{"formula": "crystalline MoOsC2 in contact with a-Al2O3, interfacial oxygen 4.5 nm⁻²", "xc": "ML-r2SCAN meta-GGA", "remark": "a learned potential made the glass", "unrelaxed work of separation [J m-2]": 2.1}
{"formula": "Ca6In22Ag15Au12", "sg": "Pm", "xc": "ML-r2SCAN meta-GGA", "formation energy per atom [eV/atom]": -0.3}
{"formula": "monoclinic Ca3Zn5(001)", "sg": "C2/m, #12", "xc": "ML-RPBE", "DFT-RPBE adsorption energy E_ads of H [eV]": -0.2}
{"formula": "MnSc3Zr4N8", "sg": "C2/m", "case": "(001) surface", "xc": "ML-GGA-PBEsol", "surface energy σ [J m-2]": 1.8}